Estimates from a network trained on simulations for possibly hypothetical materials.

At the ML-r²SCAN level, Mn2AgGe2Pt (P4/mbm) shows a cohesive energy with SOC of 3.9 eV/atom.

At the ML-r²SCAN level, YAlAs (P63/mmc) shows a cohesive energy with SOC of 4.4 eV/atom.

At the ML-r²SCAN level, Rh4ScSi (R-3m) shows a cohesive energy with SOC of 5.7 eV/atom.

According to ML-r²SCAN, AsZrS4 (Cmmm) has a cohesive energy with SOC of 4.2 eV/atom.

At the ML-r²SCAN level, ScGaNi2SnO4 (Imm2) shows a cohesive energy with SOC of 5.2 eV/atom.

According to ML-r²SCAN, Ra2CaSeO6 (Fm-3m) has a cohesive energy with SOC of 4.8 eV/atom.

At the ML-r²SCAN level, RbAg2Se2 (P4/mmm) shows a cohesive energy with SOC of 2.8 eV/atom.

At the ML-r2SCAN+rVV10 level, Cs3InAs2 (Ibam) shows a cohesive energy with SOC of 2.4 eV/atom.

According to ML-r²SCAN, NbCo6Sc2 (P-1) has a cohesive energy with SOC of 4.9 eV/atom.

At the ML-r²SCAN level, Mg4NbRh5 (P4/mmm) shows a cohesive energy with SOC of 4.5 eV/atom.

At the ML-r²SCAN level, AgPt5Sb6 (C2/m) shows a cohesive energy with SOC of 4.0 eV/atom.

According to ML-r2SCAN+rVV10, InNbCl6 (R-3) has a cohesive energy with SOC of 3.5 eV/atom.

According to ML-r²SCAN, Co39Si2Ni6Au (I-4m2) has a cohesive energy with SOC of 4.6 eV/atom.

According to ML-r²SCAN, GeTa(AsO4)3 (R3c) has a cohesive energy with SOC of 4.9 eV/atom.

At the ML-r²SCAN level, La3Au2Zr4 (Pbcm) shows a cohesive energy with SOC of 4.9 eV/atom.

At the ML-r²SCAN level, Y4Pt5Ni (C2/m) shows a cohesive energy with SOC of 5.8 eV/atom.